Machine-learning estimates, not calculations

When the tetragonal HfH2(101)/hexagonal Be(0001) interface is calculated with surrogate r2SCAN+rVV10, the ideal work of separation (W_sep) is 2.7 J m-2.
We ran surrogate r2SCAN+rVV10 on the tetragonal InGaP2(001) [zincblende (100)]/monoclinic Al2O3(100) interface and found that its ideal work of separation (W_sep) is 0.5 J m-2.
We ran surrogate r2SCAN+rVV10 on the cubic TiC(100)/hexagonal Mg(10-10) interface and found that its ideal work of separation (W_sep) is 1.9 J m-2.
When the tetragonal Mo5Si3(110)/CsCl-type TbZn(110) interface is calculated with surrogate r2SCAN+rVV10, the ideal work of separation (W_sep) is 3.3 J m-2.